# Machine-learning estimates

Calculations on hexagonal IrOSn (P63mc, no. 186) with ML-DFT (r2SCAN) yield a θ_Debye of 268 K.

Calculations on CaTiN2 (R-3m) with ML-r2SCAN+rVV10 yield a θ_Debye of 847 K.